Machine-learning estimates, not calculations

Crystal  Theory  Remark  W_sep [J/m2]
Ti3Ge(110) on InTaO4(010)  ML-predicted r2SCAN+rVV10  this method failed a lab check: work of separation  2.92
DyH2(110) on Ta(110)  ML-predicted r2SCAN+rVV10  -  2.43
NaHoS2(10-14) on SrBi2Ta2O9(100)  ML-predicted r2SCAN+rVV10  -  1.08
I4/mcm V5Si3(101) on P63/mmc Ti2GaN(0001)  ML-predicted r2SCAN+rVV10  -  4.59
LaPb3(100) on LaBO3(101)  ML-predicted r2SCAN+rVV10  this method failed a lab check: work of separation  1.19
NdHg(110) on SnO2(110)  ML-predicted r2SCAN+rVV10  this method failed a lab check: work of separation  2.47
Ag3PSe4(010) on InSe(0001) (P6_3/mmc)  ML-predicted r2SCAN+rVV10  -  0.25
ZrB12(111) on YFeO3(110)  ML-predicted r2SCAN+rVV10  this method failed a lab check: work of separation  2.26
HoMg(100) on HoS(100)  ML-predicted r2SCAN+rVV10  -  1.71
F-43m SiC(110) on Pm-3m BaZrO3(100)  ML-predicted r2SCAN+rVV10  -  2.47
Cu(111) on LiTl(111)  ML-predicted r2SCAN+rVV10  -  1.85
Mo5Ge3(101) on WC(11-20)  ML-predicted r2SCAN+rVV10  -  5.03